Task: estimate the ML-r2SCAN result for largely disordered RuSr on top of a-ZrO2 (remark: a learned potential made the glass; this method failed a lab check).
Answer: metal gate effective work function 3.50 eV

Q: What does ML-r2SCAN give for HfZr on top of a-SiO2 (remark: a learned potential made the glass; this method failed a lab check)?
A: The metal gate effective work function is 3.69 eV.

Q: What does ML-r2SCAN give for Au3Hf on amorphous SiO2 (remark: a learned potential made the glass; this method failed a lab check)?
A: The metal gate effective work function is 4.32 eV.

Task: estimate the ML-r2SCAN result for Y3Nb on top of a-HfSiO4 (remark: a learned potential made the glass; this method failed a lab check).
Answer: metal gate effective work function 3.70 eV

Task: estimate the ML-r2SCAN result for AgV on amorphous HfO2 (remark: a learned potential made the glass; this method failed a lab check).
Answer: metal gate effective work function 3.84 eV

Q: What does ML-r2SCAN give for crystalline W3TaN4 on top of a-HfO2 (remark: a learned potential made the glass; this method failed a lab check)?
A: The metal gate effective work function is 4.75 eV.

Q: What does ML-r2SCAN give for crystalline HfTi on top of a-Al2O3 (remark: a learned potential made the glass; this method failed a lab check)?
A: The metal gate effective work function is 3.60 eV.

Task: estimate the ML-r2SCAN result for crystalline Nb3ZnN4 on top of a-Al2O3 (remark: a learned potential made the glass; this method failed a lab check).
Answer: metal gate effective work function 4.23 eV

Task: estimate the ML-r2SCAN result for Sn3Bi on amorphous ZrO2 (remark: a learned potential made the glass; this method failed a lab check).
Answer: metal gate effective work function 4.29 eV

Task: estimate the ML-r2SCAN result for Tl3Ir on top of a-Al2O3, with 2 O/nm² at the interface (remark: a learned potential made the glass; this method failed a lab check).
Answer: metal gate effective work function 4.27 eV

Task: estimate the ML-r2SCAN result for crystalline Ir3Cu on top of a-Al2O3 (remark: a learned potential made the glass; this method failed a lab check).
Answer: metal gate effective work function 5.22 eV

Q: What does ML-r2SCAN give for Mo3Ag on top of a-Al2O3 (remark: a learned potential made the glass; this method failed a lab check)?
A: The metal gate effective work function is 3.99 eV.

Task: estimate the ML-r2SCAN result for Al3Pt on amorphous Al2O3 with 2 O/nm² between them (remark: a learned potential made the glass; this method failed a lab check).
Answer: metal gate effective work function 3.68 eV

Q: What does ML-r2SCAN give for crystalline Zn3Ru on top of a-ZrO2, with 2 O/nm² at the interface (remark: a learned potential made the glass; this method failed a lab check)?
A: The metal gate effective work function is 4.45 eV.

Task: estimate the ML-r2SCAN result for IrPt on top of a-Al2O3, with 7 O/nm² at the interface (remark: a learned potential made the glass; this method failed a lab check).
Answer: metal gate effective work function 6.49 eV

Task: estimate the ML-r2SCAN result for Ti3Ba on top of a-HfO2 (remark: a learned potential made the glass; this method failed a lab check).
Answer: metal gate effective work function 3.26 eV

Q: What does ML-r2SCAN give for HfSn3 on amorphous HfO2 (remark: a learned potential made the glass; this method failed a lab check)?
A: The metal gate effective work function is 3.95 eV.

Task: estimate the ML-r2SCAN result for Co3W on amorphous Al2O3 (remark: a learned potential made the glass; this method failed a lab check).
Answer: metal gate effective work function 4.32 eV

Task: estimate the ML-r2SCAN result for Nb3Be on top of a-ZrO2 (remark: a learned potential made the glass; this method failed a lab check).
Answer: metal gate effective work function 3.92 eV

Task: estimate the ML-r2SCAN result for ReIr on top of a-HfO2 (remark: a learned potential made the glass; this method failed a lab check).
Answer: metal gate effective work function 4.48 eV

Q: What does ML-r2SCAN give for crystalline WVC2 on top of a-HfSiO4, with 7 O/nm² at the interface (remark: a learned potential made the glass; this method failed a lab check)?
A: The metal gate effective work function is 4.82 eV.

Q: What does ML-r2SCAN give for crystalline Re3Ni on top of a-HfO2, with 2 O/nm² at the interface (remark: a learned potential made the glass; this method failed a lab check)?
A: The metal gate effective work function is 4.50 eV.

Q: What does ML-r2SCAN give for Os3Sn on amorphous HfO2 (remark: a learned potential made the glass; this method failed a lab check)?
A: The metal gate effective work function is 4.41 eV.

Task: estimate the ML-r2SCAN result for crystalline NbVN2 on top of a-HfO2 (remark: a learned potential made the glass; this method failed a lab check).
Answer: metal gate effective work function 3.80 eV

Task: estimate the ML-r2SCAN result for Ga3Sr on top of a-HfO2 (remark: a learned potential made the glass; this method failed a lab check).
Answer: metal gate effective work function 3.30 eV

Q: What does ML-r2SCAN give for MoW on top of a-Al2O3, with 7 O/nm² at the interface (remark: a learned potential made the glass; this method failed a lab check)?
A: The metal gate effective work function is 4.84 eV.

Q: What does ML-r2SCAN give for Mo3Ta on amorphous HfSiO4 (remark: a learned potential made the glass; this method failed a lab check)?
A: The metal gate effective work function is 4.12 eV.

Task: estimate the ML-r2SCAN result for crystalline NbTaN2 on top of a-HfO2, with 7 O/nm² at the interface (remark: a learned potential made the glass; this method failed a lab check).
Answer: metal gate effective work function 5.27 eV

Task: estimate the ML-r2SCAN result for crystalline Ni3Al on amorphous Al2O3 (remark: a learned potential made the glass; this method failed a lab check).
Answer: metal gate effective work function 4.62 eV

Task: estimate the ML-r2SCAN result for crystalline TiMoC2 on top of a-ZrO2, with 7 O/nm² at the interface (remark: a learned potential made the glass; this method failed a lab check).
Answer: metal gate effective work function 4.13 eV

Q: What does ML-r2SCAN give for crystalline HfC on top of a-SiO2 (remark: a learned potential made the glass; this method failed a lab check)?
A: The metal gate effective work function is 4.30 eV.

Task: estimate the ML-r2SCAN result for crystalline AlW on amorphous Al2O3 (remark: a learned potential made the glass; this method failed a lab check).
Answer: metal gate effective work function 3.88 eV